Estimates, from a fitted model

For each compound: ML-estimated C33 [gigapascals]; ML-estimated compression modulus [GPa]; ML-estimated melting point [kelvins]
Cs<sub>3</sub>Fe<sub>0.9</sub>Co<sub>0.1</sub>Br<sub>5</sub> 22.4 13.7 762